Machine-learning estimates, not calculations

formula & method & remark & interfacial work of separation [J/m2] \\
\hline
Ti (10$\bar{1}$0)/Lu (10$\bar{1}$1) & ML-estimated r²SCAN+rVV10 & - & 3.22 \\
CuAl$_{2}$ (211)/SiC (110) [F$\bar{4}$3m] & ML-estimated r²SCAN+rVV10 & this method failed a lab check: work of separation & 2.79 \\
Ta$_{2}$AlC (0001)/CoPt (001) & ML-estimated r²SCAN+rVV10 & - & 6.05 \\
ErMg (110)/Fe$_{4}$N (110) & ML-estimated r²SCAN+rVV10 & - & 3.58 \\
Fd-3m LuRh2(100) on Fd-3m HfMo2(110) & ML-estimated r²SCAN+rVV10 & - & 4.78 \\
Al (110)/RhSi (100) & ML-estimated r²SCAN+rVV10 & - & 2.25 \\
Ni$_{2}$Ge (100)/CaZnF$_{4}$ (001) & ML-estimated r²SCAN+rVV10 & this method failed a lab check: work of separation & 0.67 \\
TiRe (100)/Sr$_{2}$NBr (10$\bar{1}$1) & ML-estimated r²SCAN+rVV10 & this method failed a lab check: work of separation & 0.94 \\
ZnSiN$_{2}$ (100)/YVO$_{4}$ (110) & ML-estimated r²SCAN+rVV10 & - & 1.33 \\
TaSb$_{2}$ (001)/Ti$_{3}$Se$_{4}$ (10$\bar{1}$0) & ML-estimated r²SCAN+rVV10 & - & 2.31 \\
LaNi$_{2}$ (100)/AlAs (110) & ML-estimated r²SCAN+rVV10 & this method failed a lab check: work of separation & 1.95 \\
Nb$_{2}$C (011)/Cu$_{2}$ZnSnSe$_{4}$ (100) & ML-estimated r²SCAN+rVV10 & this method failed a lab check: work of separation & 2.68 \\
NaBr (100)/LaAsTe (101) & ML-estimated r²SCAN+rVV10 & - & 0.37 \\
TaN (10$\bar{1}$0) [P$\bar{6}$2m]/CaO (100) & ML-estimated r²SCAN+rVV10 & this method failed a lab check: work of separation & 1.7 \\
TaMoN (001)/Mo$_{3}$Al$_{2}$C (100) & ML-estimated r²SCAN+rVV10 & - & 2.8 \\
Ta$_{5}$N$_{6}$ (0001)/Co$_{2}$AlSi$_{2}$ (0001) & ML-estimated r²SCAN+rVV10 & - & 2.74 \\
Pm-3m ScAl3(110) on Fm-3m Co2MnSi(110) & ML-estimated r²SCAN+rVV10 & - & 3.64 \\
MoSi$_{2}$ (101)/Ga (100) & ML-estimated r²SCAN+rVV10 & - & 2.06 \\
Bi(0001) on In2O3(0001) (corundum structure) & ML-estimated r²SCAN+rVV10 & this method failed a lab check: a work of adhesion's change between two substrates & 0.57 \\
TiGa$_{3}$ (112)/Ag$_{2}$O$_{3}$ (010) & ML-estimated r²SCAN+rVV10 & this method failed a lab check: work of separation & 6.64 \\
C2/m Pt3Si(11-1) on Pm-3m MgAu(110) & ML-estimated r²SCAN+rVV10 & - & 2.72 \\
CoSi (100)/VB$_{2}$ (10$\bar{1}$2) & ML-estimated r²SCAN+rVV10 & - & 4.05 \\
In (101)/Pd-ended PdCoO$_{2}$ (0001) (delafossite type) & ML-estimated r²SCAN+rVV10 & this method has passed no lab check, and failed one on pairs that react & 3.59 \\
Tl (10$\bar{1}$0)/CaH$_{2}$ (100) & ML-estimated r²SCAN+rVV10 & this method failed a lab check: work of separation & 0.49 \\
I41/amd ScVO4(101) on F-43m ZnSe(110) & ML-estimated r²SCAN+rVV10 & - & 0.42 \\
trigonal Si$_{3}$N$_{4}$ (10$\bar{1}$0)/Cu$_{3}$NbS$_{4}$ (110) & ML-estimated r²SCAN+rVV10 & - & 1.69 \\
P6/mmm BaAg5(0001) on P63/mmc Ti3Al(0001) & ML-estimated r²SCAN+rVV10 & - & 2.87 \\
In (110)/ScN (100) & ML-estimated r²SCAN+rVV10 & this method failed a lab check: work of separation & 0.91 \\
TiN (001)/NaTaO$_{3}$ (010) (orthorhombic perovskite type) & ML-estimated r²SCAN+rVV10 & this method failed a lab check: a work of adhesion's change between two substrates & 1.14 \\
Rh (111)/SrHBr (001) & ML-estimated r²SCAN+rVV10 & this method failed a lab check: work of separation & 0.52 \\
Ag (110)/AlInP$_{2}$ (112) [zincblende (110)] & ML-estimated r²SCAN+rVV10 & this method failed a lab check: work of separation & 1.33 \\
ZrB$_{2}$ (0001)/HoTl (111) & ML-estimated r²SCAN+rVV10 & - & 3.92 \\